Surrogate-model predictions

{"compound": "La(001) on HfO2(101) (tetragonal zirconia structure)", "method": "estimated r2SCAN+rVV10", "remark": "this method failed a lab check: a work of adhesion's change between two substrates", "work of interfacial separation per unit area [J/m2]": 1.4}
{"compound": "K3OI(100) with a germanium(100) overlayer", "method": "estimated r2SCAN+rVV10", "interface separation energy [J/m2]": 1.59}